Surrogate-model predictions

{"compound": "R-3m RbPrSe₂(10-11)/R-3m KPrS₂(10-14) junction", "method": "estimated r²SCAN+rVV10", "W_sep [J/m2]": 0.37}
{"compound": "P6₃/mmc Tc(10-11)/P6₃/mmc Ti₂AlN(0001) junction", "method": "estimated r²SCAN+rVV10", "W_sep [J/m2]": 5.85}
{"compound": "P-3m1 PtTe2(0001) on P42/mnm IrO2(101)", "method": "estimated r²SCAN+rVV10", "W_sep [J/m2]": 0.86}
{"compound": "Fm-3m Al(110) on Pnma SrSnO3(001)", "method": "estimated r²SCAN+rVV10", "remark": "this method failed a lab check: work of separation", "W_sep [J/m2]": 2.37}
{"compound": "P4/mmm CuAu(001)/Fd-3m Bi₂Ru₂O₇(100) junction", "method": "estimated r²SCAN+rVV10", "W_sep [J/m2]": 2.02}
{"compound": "P4/mmm TaRu(101)/P-3m1 Pr₂O₂S(01-11) junction", "method": "estimated r²SCAN+rVV10", "remark": "this method failed a lab check: work of separation", "W_sep [J/m2]": 1.69}
{"compound": "Pm-3m SmRh(111)/Pm-3n Nb₃Pt(111) junction", "method": "estimated r²SCAN+rVV10", "W_sep [J/m2]": 4.05}
{"compound": "Pm-3n Nb₃Ge(110)/P2₁/m PbTi₃O₇(100) junction", "method": "estimated r²SCAN+rVV10", "remark": "this method failed a lab check: work of separation", "W_sep [J/m2]": 2.23}
{"compound": "P6₃mc BeO(10-10)/R-3m NaErS₂(0001) junction", "method": "estimated r²SCAN+rVV10", "W_sep [J/m2]": 0.36}
{"compound": "Be(0001) coating on HfGeO₄(001)", "method": "estimated r²SCAN+rVV10", "remark": "this method failed a lab check: a work of adhesion's change between two substrates", "W_sep [J/m2]": 1.28}
{"compound": "F-43m SiGe(110)/Fm-3m SrTe(100) junction", "method": "estimated r²SCAN+rVV10", "W_sep [J/m2]": 0.52}
{"compound": "Fm-3m ErAs(100)/Fm-3m Au(111) junction", "method": "estimated r²SCAN+rVV10", "W_sep [J/m2]": 1.7}
{"compound": "P4/nmm SnO(001)/Pnma CaMnO₃(010) junction", "method": "estimated r²SCAN+rVV10", "W_sep [J/m2]": 0.86}
{"compound": "P6₃/mmc InGaO₃(0001)/P-3m1 ZrSe₂(0001) junction", "method": "estimated r²SCAN+rVV10", "W_sep [J/m2]": 0.22}
{"compound": "F-43m GaN(111)A on Pmc21 AlInN2(110) [wurtzite (10-10)]", "method": "estimated r²SCAN+rVV10", "W_sep [J/m2]": 2.59}
{"compound": "Cmcm ZrGe2(001) on I4/mmm CaO2(001)", "method": "estimated r²SCAN+rVV10", "remark": "this method failed a lab check: work of separation", "W_sep [J/m2]": 3.26}
{"compound": "I-42d AgGaTe₂(110)/Pnma TaVO₅(100) junction", "method": "estimated r²SCAN+rVV10", "W_sep [J/m2]": 0.22}
{"compound": "Sb(0001) coating on HfSi(111)", "method": "estimated r²SCAN+rVV10", "remark": "this method has passed no lab check, and failed one on pairs that react", "W_sep [J/m2]": 1.08}
{"compound": "Re(0001) coating on rutile-type SiO₂(110)", "method": "estimated r²SCAN+rVV10", "remark": "this method failed a lab check: a work of adhesion's change between two substrates", "W_sep [J/m2]": 1.22}
{"compound": "Fdd2 Y₃Ge₅(010)/Fm-3m Ni(111) junction", "method": "estimated r²SCAN+rVV10", "W_sep [J/m2]": 2.78}
{"compound": "Pm-3m NbO(100)/Pm-3m TbZn(110) junction", "method": "estimated r²SCAN+rVV10", "W_sep [J/m2]": 2.79}
{"compound": "P6₃/mmc Mg(10-10)/Fm-3m Li₂Se(111) junction", "method": "estimated r²SCAN+rVV10", "remark": "this method failed a lab check: work of separation", "W_sep [J/m2]": 0.35}
{"compound": "Mg(0001) coating on rutile-type TiO₂(101)", "method": "estimated r²SCAN+rVV10", "remark": "this method failed a lab check: a work of adhesion's change between two substrates", "W_sep [J/m2]": 1.3}
{"compound": "I4mm BaSrTi₂O₆(100) [perovskite (110)]/Fm-3m Mg₂Ge(110) junction", "method": "estimated r²SCAN+rVV10", "W_sep [J/m2]": 1.68}
{"compound": "Fm-3m Cu(111)/R-3m B₁₃C₂(0001) junction", "method": "estimated r²SCAN+rVV10", "W_sep [J/m2]": 3.24}
{"compound": "I4/mmm ZrH2(112) on Fm-3m Ir2P(111)", "method": "estimated r²SCAN+rVV10", "W_sep [J/m2]": 3.39}
{"compound": "P6/mmm ThIr₅(10-10)/P6₃/mmc MgMoN₂(10-10) junction", "method": "estimated r²SCAN+rVV10", "remark": "this method failed a lab check: work of separation", "W_sep [J/m2]": 2.59}
{"compound": "Fd-3m LaRh₂(100)/Pm-3n W(100) junction", "method": "estimated r²SCAN+rVV10", "W_sep [J/m2]": 4.64}
{"compound": "Nb(110) coating on Ta-terminated ε-TaN-type TaN(0001)", "method": "estimated r²SCAN+rVV10", "remark": "this method has passed no lab check, and failed one on pairs that react", "W_sep [J/m2]": 5.37}
{"compound": "P4/mmm TiAlN₂(001) [rock salt (100)]/Pm-3m YPd₃(111) junction", "method": "estimated r²SCAN+rVV10", "W_sep [J/m2]": 2.42}
{"compound": "Pbcn FeAl₃Si₂(100)/Pm-3m RbCaF₃(100) junction", "method": "estimated r²SCAN+rVV10", "remark": "this method failed a lab check: work of separation", "W_sep [J/m2]": 0.65}
{"compound": "Nb(110) coating on HfN(001)", "method": "estimated r²SCAN+rVV10", "remark": "this method has passed no lab check, and failed one on pairs that react", "W_sep [J/m2]": 3.34}